Estimates, from a fitted model

Columns: ML-estimated highest phonon frequency [meV]; ML-estimated heat conductivity [W/mK]; ML-estimated atomic volume Ω [Å³ per atom]; ML-estimated bulk modulus [gigapascals]; ML-estimated Debye temperature [K]
TbCuP₂: 40.0 23.4 17.12 110 326
YSn₂C₂ (#127): 117 20.6 18.17 80 297
Cd2CaTeO6: 85.9 3.01 12.94 130 402
Cs₂Na₂Cr₂NiO₉: 116 1.46 16.58 37 289
AgRhC2: 165 16.0 12.66 130 330
Al₂Cu₅P₂O₁₃: 149 3.33 10.97 90 479
GaSiTe (#186): 55.1 10.9 26.1 36 238
SiMo₂H₄O₁₀: 300 2.06 11.50 34 368
KNbGe3O9 (P-6c2): 122 2.14 15.12 64 396
NdSc₃B₄O₁₂: 166 5.5 10.92 150 572
Ti(SeS₃)₂: 62.4 1.64 23.6 16 205
Li6Tb2Ga2O9: 90.0 3.90 10.89 100 515
SrCaF4: 43.7 4.36 14.88 73 420
CaPbO3: 73.2 2.77 13.69 130 380
Cl₂O₁₂Se₃Sn₂: 112 3.50 16.13 29 270
Yb₃MnAs₃O₁₃: 114 3.59 13.11 120 393